{"formula": "tetragonal Ag4InTe16Y3Zn8", "sg": "P-42m", "xc": "ML-r2SCAN+rVV10", "bulk modulus B_0 [GPa]": 45.7}